Estimates, from a fitted model

# ML-estimated formation enthalpy [eV/atom]; ML-estimated melting temperature [kelvin]; ML-estimated shear modulus G [GPa]; ML-estimated Debye temperature [K]; ML-estimated thermal conductivity [W/m·K]
GaH3, 0.17, 233, 7.9, 260, 6.0
PdSi2, -0.33, 1178, 46.9, 350, 29.5
CeClN, -2.25, 1612, 41.5, 310, 4.03
Al5Nb2, -0.42, 1929, 108, 620, 17.1
CeOs2, -0.26, 2111, 49.2, 190, 8.4
Tl5As3, -0.02, 627, 13.3, 120, 5.8
Co2GaYb, -0.35, 1333, 48.4, 280, 16.9
Cr3Se2, -0.46, 1434, 36.8, 290, 2.67